Neither calculated nor measured, every value below is a machine-learned model's estimate of what the named method would find. Some random noise has been added.

This section concerns the Ge-on-Si substitution located at the Si(110)/Y2Au (relaxed from COD 2018284) boundary (remark: an idealized interface), whose interfacial segregation energy in ML-estimated r²SCAN is about -0.3 eV.
[ML-estimated r²SCAN] The separation energy per unit area (after relaxation, impurity kept on the side that minimizes the energy) for the interface between Au(111) and Re-terminated ReB2(0001) (rhenium diboride structure) containing S impurities at 5.9e14 cm⁻² (remark: not checked against measurements) is 0.2 J/m^2.
With exchange and correlation described by ML-estimated r²SCAN, the impurity-modified work of separation for Cr(110) on Si2N2O(010) (sinoite structure) with 2.3e14 atoms/cm² of S trapped beneath the film (remark: not checked against measurements) is 2.04 J/m^2.
The ML-estimated r²SCAN segregation energy per dopant atom for Sb on a host lattice site at the Ti3Au/Si(001) interface (remark: an idealized interface) is -0.8 eV.
Within ML-estimated r²SCAN, the dopant segregation energy for Be substituting for Ge at the junction of Ru (hcp) and Ge(001) (remark: an idealized interface) comes to -1.3 eV.
Based on ML-estimated r²SCAN, the bulk-to-interface transfer energy (dopant energy at the best interface site minus that in the semiconductor) for an interstitial Zr atom at the plane of contact between BaSi6 (relaxed from COD 8103027) and Si(001) (remark: an idealized interface) is estimated at -1.2 eV.
At the ML-estimated HSE06 level, the binding energy Eb for neutral defects (energy released on pairing) for a pair made of Cr at an interstitial site and Ag on the B site in hexagonal BN is 6.55 eV.
If ML-estimated HSE06 is used for B on Ga's site next to Si on As's site in CuAu-I ordered InGaAs2 (P-4m2, an ordered alloy), the resulting complex binding energy (neutral pair from neutral constituents, positive = bound) is 0.63 eV.
Entry for a film of RuAl(110) on ScB2(10-11) (aluminium diboride structure) with 4.8 atoms/nm² of H at the interface (remark: not checked against measurements): ML-estimated r²SCAN relaxed interfacial work of separation = 2.2 J/m^2.
Note that the ML-estimated HSE06 sequential binding energy (energy with which the preformed neutral cluster holds one further neutral interstitial) for a vacant site bordered by one Sb in substitutional positions in diamond-cubic Ge after capturing the vanadium interstitial is 3.0 eV.
Entry for Co(0001)/MoSi2(001) (molybdenum disilicide structure) with 0.42 ML of N between film and substrate (remark: not checked against measurements): ML-estimated r²SCAN relaxed work of adhesion = about 2.6 J/m^2.
